Rough figures, taken from calculations and perturbed at random.

If approximate r2SCAN+rVV10 with HSE06 band edges is used for I-42d CuAlSe2(110) on Pnma NdScO3(100) (remark: 4f levels left out), the resulting conduction offset (film less substrate) is about -1.21 eV.
The approximate r2SCAN+rVV10 with HSE06 band edges value of the conduction offset (film less substrate) for a P4₂/nmc HfO₂(100)/P4₂/mnm TiO₂(110) heterostructure is 2.17 eV.
The approximate r2SCAN+rVV10 with HSE06 band edges conduction offset (film less substrate) for a P4/nmm AgLaOS(001)/C2/m As₂Te₃(100) heterostructure is 1.7 eV.
The approximate r2SCAN+rVV10 with HSE06 band edges value of the conduction offset (film less substrate) for a R3̄m Bi₂Te₃(0001)/P6₃mc PbI₂(0001) [4H polytype] heterostructure is -0.58 eV.
Approximate r2SCAN+rVV10 with HSE06 band edges puts the conduction offset (film less substrate) for P-3m1 Ge2Sb2Te5(0001) on P-3m1 PtS2(0001) at 0.0 eV.
Within the approximate r2SCAN+rVV10 with HSE06 band edges approximation, the conduction offset (film less substrate) for an I4/mmm Ca₄P₂O(110)/F4̄3m TiCoSb(110) heterostructure takes the value about 0.2 eV.
Approximate r2SCAN+rVV10 with HSE06 band edges conduction offset (film less substrate) for R-3m Bi2Te2Se(0001) on P-3m1 TiS2(0001): about 0.5 eV.
The conduction offset (film less substrate) that approximate r2SCAN+rVV10 with HSE06 band edges assigns to I-42d CuBS2(103) on Fd-3m C(111) is -1.94 eV.
For a Fm3̄m GeTe(100)/P3̄m1 TiS₂(0001) heterostructure, the conduction offset (film less substrate) at the approximate r2SCAN+rVV10 with HSE06 band edges level of theory is about 0.6 eV.
The approximate r2SCAN+rVV10 with HSE06 band edges prediction for the conduction offset (film less substrate) of a F4̄3m ZnTe(110)/P4₁2₁2 SiO₂(100) heterostructure is about -2.1 eV.
In approximate r2SCAN+rVV10 with HSE06 band edges, the conduction offset (film less substrate) associated with a P4mm PbTiO₃(100)/Pm3̄m LaAlO₃(110) heterostructure is -0.81 eV.
Property: conduction offset (film less substrate); system: an I4/mmm Nd₂O₂Te(102)/P3̄m1 Sm₂O₂S(011̄1) heterostructure (remark: 4f levels left out); approximate r2SCAN+rVV10 with HSE06 band edges value: -0.41 eV.
Q: What is the approximate r2SCAN+rVV10 with HSE06 band edges conduction offset (film less substrate) for a Fm3̄m PbS(100)/Fm3̄m SrTe(100) heterostructure? A: about -1.42 eV.
For a P3₁21 BaZnO₂(101̄0)/Pnma Ca₃SiO(110) heterostructure, the conduction offset (film less substrate) at the approximate r2SCAN+rVV10 with HSE06 band edges level of theory is -0.19 eV.
